According to ML-RPBE, a (100) slab of orthorhombic PtSnO$_{4}$ (space group Cmmm, no. 65) has an energy of hydrogen adsorption with the revised Perdew–Burke–Ernzerhof (RPBE) functional of -1.6 eV. According to an ML model of the study of adsorption in HSE06+D4 (starting from r²SCAN's structures), a (01$\bar{1}$1) slab of trigonal Li$_{2}$Sc$_{2}$Hf$_{2}$N$_{5}$ (space group P$\bar{3}$m1, no. 164) has a H* adsorption energy ΔE$_{ads}$ (hybrid DFT, HSE06+D4) of -0.7 eV. At the ML-DFT-r2SCAN level, a (11$\bar{2}$3) slab of hexagonal AgIn$_{3}$ (space group P6$_{3}$/mmc, no. 194) shows a ΔE_H* (r2SCAN) of 0.4 eV. According to ML-RPBE, a (10$\bar{1}$4) slab of rhombohedral Fe$_{5}$Sb$_{2}$As$_{3}$ (space group R$\bar{3}$c, no. 167) has an energy of hydrogen adsorption with the revised Perdew–Burke–Ernzerhof (RPBE) functional of 0.0 eV. At the ML model of the study of adsorption in HSE06+D4 (starting from r²SCAN's structures) level, the (101) surface of Cu2Al2Mg3S (space group C2) shows an O* adsorption energy ΔE$_{ads}$ (hybrid DFT, HSE06+D4) of -1.9 eV. At the ML-RPBE level, the (011) surface of W2CoSi2 (space group Immm) shows an energy of hydrogen adsorption with the revised Perdew–Burke–Ernzerhof (RPBE) functional of -0.6 eV. At the ML model of the study of adsorption in HSE06 (starting from r²SCAN's structures) level, a (100) slab of orthorhombic Cu$_{2}$CrSe$_{3}$ (space group Amm2, no. 38) shows a S adsorption energy (HSE06) of 0.5 eV. At the ML model of the study of adsorption in HSE06+D4 (starting from r²SCAN+rVV10's structures) level, a (0001) slab of rhombohedral Sr$_{2}$TiGa (space group R3m, no. 160) shows a S* adsorption energy ΔE$_{ads}$ (hybrid DFT, HSE06+D4) of -3.0 eV. At the ML-DFT-r2SCAN level, a (001) slab of tetragonal TiWCr (space group P4/nmm, no. 129) shows a ΔE_F* (r2SCAN) of -2.5 eV. At the ML model of the study of adsorption in HSE06+D4 (starting from r²SCAN's structures) level, the (131) surface of LaCoIn2 (space group Cmmm) shows a ΔE$_{ads}$(CO) at the HSE06-D4 level of -2.0 eV. At the ML-RPBE level, the (0001) surface of KBO2 (space group R-3m) shows an energy of hydrogen adsorption with the revised Perdew–Burke–Ernzerhof (RPBE) functional of 1.6 eV. At the ML-RPBE level, the (0001) surface of Ca3Pt4NiAl6 (space group P3m1) shows an energy of nitrogen adsorption with the revised Perdew–Burke–Ernzerhof (RPBE) functional of -0.5 eV. According to an ML model of the study of adsorption in HSE06 (starting from r²SCAN+rVV10's structures), the (01-12) surface of CdSi(LuO3)2 (space group R-3) has a ΔE$_{ads}$(CO) at the HSE06 level of -0.5 eV. At the ML-DFT-r2SCAN level, the (001) surface of TmCo2Al2 (space group I4/mmm) shows an OOH adsorption energy (r2SCAN) of 1.7 eV. According to an ML model of the study of adsorption in HSE06 (starting from r²SCAN's structures), a (221) slab of monoclinic Ti$_{8}$C$_{3}$N$_{2}$ (space group C2/m, no. 12) has a H adsorption energy (HSE06) of -1.3 eV. At the ML model of the study of adsorption in HSE06 (starting from r²SCAN's structures) level, a (10$\bar{1}$0) slab of hexagonal SrGa$_{2}$P$_{2}$ (space group P6$_{3}$/mmc, no. 194) shows a ΔE$_{ads}$(HCOO) at the HSE06 level of -2.1 eV.